Approximate values from a learned model for materials that may not exist:

When a film of Nb2AlC(0001) [P63/mmc] on SnTe(100) [Fm-3m] is calculated with ML-r2SCAN+rVV10 (remark: this method failed a lab check), the work of separation is 2.76 J/m².
We ran ML-r2SCAN+rVV10 with HSE06 band edges on the Ta2O5(100) [C2/c]/BiTaO4(110) [Pnna] heterojunction and found that its valence offset (film less substrate) is -0.19 eV.
We ran ML-r2SCAN+rVV10 on a neutral missing oxygen atom (VO) in Ga2CaB2O7 (Cmcm) (O-rich) and found that its defect formation energy is 4.54 eV.
When fluorine at the oxygen position (FO) in BaSeO4 (barium selenate) (Cmcm) is calculated with ML-HSE06 (remark: further charges may be stable), the transition level above valence band (+1/0) is 2.68 eV.
We ran ML-r²SCAN on Sc3Ga3N2O2F20 (P-1) and found that its bulk modulus is 35.5 GPa.
When I4/mmm Rb2CaH4(001) on Fd-3m MgIn2S4(100) is calculated with ML-r2SCAN+rVV10 (remark: this method failed a lab check), the work of separation is 0.40 J/m².
When InAlLuGdCl12 (C2) is calculated with ML-r²SCAN, the shear modulus is 6.7 GPa.
We ran ML-HSE06 on N on Se's site in Ag4Bi4Se7S (C2/c) (remark: further charges may be stable) and found that its transition level above valence band (0/-1) is 0.00 eV.
When C7H8BNSe2 (P21) is calculated with ML-HSE06, the predicted band gap is 3.01 eV.
We ran ML-r2SCAN+rVV10 with HSE06 band edges on the K2O(111) [Fm-3m]/Ga2O3(100) [C2/m] heterojunction and found that its valence offset (film less substrate) is 3.40 eV.
When WCrIr2 (I4/mmm) is calculated with ML-r²SCAN, the phonon-limited resistivity at 300 K is 16.8 μΩ cm.
When Y3ScMo3Pb6 (Pmmm) is calculated with ML-r²SCAN, the phonon-limited resistivity at 300 K is 45.3 μΩ cm.
We ran ML-r2SCAN with HSE06 band edges on the GdSi2/AlGaN2(0001) contact (remark: this method failed a lab check; 4f levels left out) and found that its electron barrier is 1.11 eV.
When CoLiOSe (P21/m) is calculated with ML-r²SCAN, the energy of formation is -1.10 eV/atom.
We ran ML-r2SCAN+rVV10 on monolayer MoSe2 on In(001) and found that its unrelaxed work of separation is 0.41 J/m².
When CuY2LiS6 (R-3) (at 300 K) is calculated with ML-r2SCAN+U, the isotopically pure lattice thermal conductivity is 1.57 W/(m K).
We ran ML-HSE06 with spin–orbit coupling on a GaP1−xSbx (x = 0.4375)/In0.25Al0.1875Ga0.5625As heterostructure on GaSb(001) (remark: this method failed a lab check) and found that its electron barrier from the first layer into the second is -0.28 eV.
We ran ML-r2SCAN+rVV10 on C8H8MnN2O6 (P21/c) and found that its predicted band gap is 1.65 eV.
When Co3NiSe8 (C2/m) is calculated with ML-r2SCAN+rVV10, the plasma frequency is 3.89 eV.
We ran ML-r2SCAN and r2SCAN+rVV10 on GaInZnTe3Se (P1) and found that its static permittivity is 11.3.
When CrAl2O6 (I41/acd) is calculated with ML-r²SCAN, the mean linear thermal expansion at 300 K is 7.2 ppm/K.
When monoclinic MoY2O6 is calculated with ML-r2SCAN0, the static permittivity is 16.0.
When the (1-10) surface of ZrMoO5 (P-1) is calculated with ML-r2SCAN+rVV10, the ionization energy is 7.71 eV.
When Y6GeSi2S3 (C2/m) is calculated with ML-r2SCAN+rVV10, the shear modulus is 50 GPa.